These calculated values have been blurred a little, so none is exact

approximate HSE06 gives a vacancy of Si next to interstitial H in β-Si3N4 (remark: the host may rearrange around v_Si–H_i(+1); v_Si can rearrange into a lower defect) a binding energy for v_Si(0) + H_i(+1) → v_Si–H_i(+1) of 1.8 eV.

approximate HSE06 predicts that the As-on-Si substitution paired with a vacancy on the Si sublattice at nearest-neighbour distance in 4H-SiC (remark: As_Si–v_Si can rearrange into a lower defect; v_Si can rearrange into a lower defect) has a binding energy of the -2 complex of 1.36 eV.

approximate HSE06 predicts that the Ga_Zn-Sn_Zn pair in wurtzite ZnO has a stabilization energy of the pair in Ga_Zn(+1) + Sn_Zn(+1) + e⁻ → Ga_Zn–Sn_Zn(+1) of -0.28 eV.

approximate HSE06 predicts that a complex of the W_Hf substitutional defect and the Sr_Hf substitutional defect at nearest-neighbour separation in monoclinic HfO2 (remark: some electrons of W_Hf(-3) may be the host's own) has a Fermi-level-dependent binding energy at the conduction band's bottom of -0.71 eV.